Approximate values: calculated results with some random noise added.

We consider a (11-22) grain boundary in Ru with vacancies at both the loose site and the tight site, for which the approximate r²SCAN (Ansatz, on a learned potential's structure, mesh ang: 32) segregation energy per defect is -1.7 eV.
As for a Σ13(510) grain boundary in Mo with N in hole 1, the segregation energy per defect with approximate r²SCAN comes out at -1.2 eV.
Next is the Ru (31-40) GB + 2 O (interstitial, sites 1 and 2), where approximate r²SCAN puts the segregation energy per defect at about -1.84 eV.
Applied to Co Σ3(111) GB + N_i (site 1, 4× cell), approximate r²SCAN (Ansatz, mesh ang: 32) gives the segregation energy per defect as -0.55 eV.
The approximate r²SCAN prediction for the segregation energy per defect of the C-segregated Σ5(310) boundary in Rh (interstitial position 1) is -0.70 eV.
For reference, the approximate r²SCAN (VASP, on a learned potential's structure, cutoff ev: 450, grain ang: 16, mesh ang: 48, relaxed ang: 10) segregation energy per defect for a Σ11(113) grain boundary in Ir with H in hole 1 is -0.50 eV.
For a Ru (20-21) grain boundary with S at interstitial site 1 and O at interstitial site 2, the segregation energy per defect at the approximate r²SCAN (Ansatz, relaxing) level of theory is about -1.79 eV.
For a (10-11) grain boundary in Ru with B in hole 1 and B in hole 3, the approximate LDA (Quantum ESPRESSO, on a learned potential's structure) segregation energy per defect is about -1.50 eV.
The segregation energy per defect obtained with approximate r²SCAN (Ansatz, on a learned potential's structure, mesh ang: 32, spin orbit: True) for the Si-segregated Σ5(310) boundary in Ir (interstitial position 1) is -1.14 eV.
Checked the approximate r²SCAN segregation energy per defect for Ru (10-14) GB (form 2) + tight-site vacancy and got about -2.60 eV.
Property: segregation energy per defect; system: a Σ5(310) grain boundary in Co with B in hole 1; approximate r²SCAN value: about -2.25 eV.
Q: What is the approximate r²SCAN segregation energy per defect for a Σ11(113) grain boundary in Mo with O in hole 1 and S in hole 3 and its roomy atom taken out? A: about -2.08 eV.
[approximate r²SCAN (Ansatz, on a learned potential's structure, coarse mesh)] The segregation energy per defect for a Σ3(111) grain boundary in Mo with its tight atom taken out is about -3.87 eV.
The approximate r²SCAN prediction for the segregation energy per defect of the (11-24) ruthenium grain boundary containing an interstitial oxygen impurity in cavity 1 is -1.54 eV.
The value we adopt for the approximate LDA (Quantum ESPRESSO, on a learned potential's structure, mesh ang: 48) segregation energy per defect of a Σ3(112) grain boundary in Cu with C at interstitial site 1 is -0.3 eV.
The approximate r²SCAN (VASP, on a learned potential's structure, coarse mesh) result for the segregation energy per defect of a Σ3(112) grain boundary in Rh with B at interstitial site 1 is -0.48 eV.
